## LaNi2Sn2 (112) in P4/nmm, no. 129
ML-RPBE results
adsorption energy of N by RPBE: -0.24 eV

## BaIn2Te4 in Cccm, (011) surface
ML-RPBE results
adsorption energy of CO by RPBE: -0.16 eV

## Ba3Sr3Ag2Zn in Amm2, (001) surface
ML-RPBE results
adsorption energy of H by RPBE: -0.51 eV

## Pt2SnSi2 in P63/mmc, (10-10) surface
ML-DFT-r2SCAN results
adsorption energy of CH3 by r2SCAN: -0.12 eV

## LaNiBiO (001) in P4/nmm, no. 129
an ML model of the study of adsorption in HSE06+D4 (starting from r²SCAN+rVV10's structures) results
adsorption energy of O by HSE06+D4: -0.36 eV

## Ba2AsTe5 (100) in Cm, no. 8
ML-RPBE results
adsorption energy of H by RPBE: 0.35 eV

## Y9Ho2WC3 (010) in P1, no. 1
ML-RPBE results
adsorption energy of CO by RPBE: -2.65 eV

## BiGeO3 in P-31m, (11-22) surface
an ML model of the study of adsorption in HSE06+D4 (starting from r²SCAN's structures) results
adsorption energy of OH by HSE06+D4: 0.64 eV

## Ag2HgGeSe4 in I-4, (110) surface
an ML model of the study of adsorption in HSE06+D4 (starting from r²SCAN's structures) results
adsorption energy of H by HSE06+D4: 0.40 eV

## Nd4SmTbV2Te8 (011) in Pm, no. 6
ML-DFT-r2SCAN results
adsorption energy of N by r2SCAN: -1.28 eV

## aluminum phosphide (100) in P42/ncm, no. 138
ML-RPBE results
adsorption energy of S by RPBE: -0.14 eV

## LaNiPt in I41md, (112) surface
an ML model of the study of adsorption in HSE06 (starting from r²SCAN's structures) results
adsorption energy of N by HSE06: -0.58 eV

## Y2CoNi3B4 in Pm, (10-1) surface
ML-DFT-r2SCAN results
adsorption energy of H by r2SCAN: -0.92 eV

## NbCrZn (100) in Amm2, no. 38
ML-DFT-r2SCAN results
adsorption energy of O by r2SCAN: -2.05 eV

## La4ZnPtRh3 (101) in P4/mbm, no. 127
ML-RPBE results
adsorption energy of CO by RPBE: -1.65 eV

## dimanganese phosphide (11-21) in P-62m, no. 189
an ML model of the study of adsorption in HSE06+D4 (starting from r²SCAN's structures) results
adsorption energy of CO by HSE06+D4: -2.00 eV